Estimates only: a machine-learned model predicted what each named method would give, and no value below is a calculation or measurement. Some random noise has been added.

The ML-r2SCAN value of the segregation energy (negative when the best interface site is more stable than a site inside the semiconductor) for the Nb3Ge/Si(001) interface with a single Mg atom replacing Si (remark: an idealized interface) is -2.97 eV.
The ML-r2SCAN prediction for the segregation energy (best interface site versus semiconductor bulk, negative values favour pile-up) of Hf4CuSi4 on Si(001) with substitutional Te on the Si site at the interface (remark: an idealized interface) is -1.80 eV.
For an interstitial Hf atom at the Zr5Ge3 (Mn5Si3 type)/Ge(110) interface (remark: an idealized interface), ML-r2SCAN gives the interfacial segregation energy (energy at the preferred interface site, taking the semiconductor interior as zero) as -3.6 eV.
Turning to an extra C atom between lattice sites at the boundary between SiGe(001) and a film of VPd3 (remark: an idealized interface), the ML-r2SCAN bulk-to-interface segregation energy amounts to -1.7 eV.
